Throughout this document, values are a machine-learned model's estimates of what the named functional would produce, not calculations or measurements. Some random noise has been added.

When the (v_O + W_i) complex in hexagonal lanthanum(III) oxide is treated with ML-HSE06 hybrid DFT, the complex binding energy for neutral pair from neutral constituents (energy cost of separating the pair) is 1.1 eV.
If ML-HSE06 hybrid DFT is used for the Sb_Ge–Nb_i center in diamond-cubic germanium (Fd-3m, cubic), the resulting pair binding energy (energy cost of separating the pair) for neutral defects is about 0.4 eV.
For a system consisting of platinum at an interstitial site at the plane of contact between NbN (rock salt) and Si(100) (remark: an idealized interface), the ML-r2SCAN meta-GGA segregation energy (energy change on moving the dopant from inside the semiconductor to its most stable interface site) is -1.1 eV.
The ML-r2SCAN meta-GGA number for the separation energy per unit area (after relaxation, impurity kept on the side that minimizes the energy) of Au(111) on IrO₂(110) with an amount of magnesium equivalent to 0.87 ML where the two meet (remark: not checked against measurements) is 2.6 J/m².
In ML-r2SCAN meta-GGA, the segregation energy (best interface site versus semiconductor bulk, negative values favour pile-up) associated with a single aluminum atom replacing Si at the boundary between SiGe(110) and a film of Ti₅Ge₃ (remark: an idealized interface) is -0.8 eV.
We report the ML-HSE06 hybrid DFT vacancy-dopant cluster binding energy (amount by which the neutral cluster lies below all its isolated neutral parts) for the vacancy-dopant cluster BeN2V in diamond-cubic germanium (Fd-3m, cubic) as 3.88 eV.
Density functional theory with ML-r²SCAN+rVV10 puts the relaxed adhesion energy (work per area to split the interface, minimized over which surface keeps the impurity) for Rh(001) on BaWO₄(001) with manganese at a dose of 6.3e14 cm^-2 where the two meet (remark: this method failed a lab check: a work of adhesion's change between two substrates) at 1.4 J/m².
Applied to the interface between Al(111) and tetragonal zirconia-type HfO₂(101) containing 6.7e14 atoms/cm² of chlorine (remark: this method failed a lab check: a work of adhesion's change between two substrates), ML-r²SCAN+rVV10 gives the relaxed work of adhesion as about 0.9 J/m².
For interstitial Co next to interstitial Cr in wurtzite AlN (P63mc), ML-HSE06 hybrid DFT gives the pair binding energy (positive means attraction) for neutral pair from neutral constituents as about 1.4 eV.
System: one scandium atom in an interstitial position in the interfacial region of Lu₅Si₃ (relaxed from COD 7222809)/Si(100) (remark: an idealized interface); functional: ML-r2SCAN meta-GGA; solute segregation energy (energy with the dopant at its preferred interface site less that with it in the semiconductor): -2.67 eV.
The ML-HSE06 hybrid DFT number for the E_b for neutral defects (isolated defects minus complex) of a complex of Al at an interstitial site and Pt at an interstitial site (Al_i–Pt_i) in monoclinic Ga2O3 is about 0.9 eV.
Method: ML-r2SCAN meta-GGA; property: relaxed work of adhesion; structure: the Ta(110)/TiN(110) stack with 12.4 boron atoms per square nanometre between the layers (remark: not checked against measurements); value: about 3.39 J/m².
If you need the relaxed separation work (lower of the values for leaving the impurity on the film or on the substrate) for a film of Au(111) on K-terminated KMgF₃(001) with 7.4 atoms/nm² of oxygen at the interface (remark: not checked against measurements), ML-r2SCAN meta-GGA gives 0.28 J/m².
Checked the ML-r2SCAN meta-GGA work of separation for the W(110)/MgO(001) stack with 3.4e14 atoms/cm² of carbon between the layers (remark: not checked against measurements) and got about 0.1 J/m².
The ML-r²SCAN+rVV10 value of the relaxed work of separation (cost per unit area of detaching the film, with the impurity on the more favourable face) for a film of Nb(110) on corundum-type Al₂O₃(112̄0) with sulfur at 0.80 monolayer coverage at the interface (remark: this method failed a lab check: a work of adhesion's change between two substrates) is 0.4 J/m².
We consider a complex of an adsorbed copper atom and scandium occupying one W site at nearest-neighbour separation in single-layer WS₂, for which the ML-HSE06 hybrid DFT neutral-state binding energy is 2.3 eV.
[ML-HSE06 hybrid DFT] The binding energy (positive if they attract) (between neutral defects) for Bi replacing Si paired with Sc replacing Si (BiSi–ScSi) in zinc blende SiGe (ordered alloy phase) is 1.2 eV.
With the ML-HSE06 hybrid DFT functional, the incremental binding energy (separate cluster and interstitial minus the combined complex, all neutral) for niobium at an interstitial site trapped by a complex of one vacancy and four Mg on adjoining lattice sites in Ge works out to 2.6 eV.
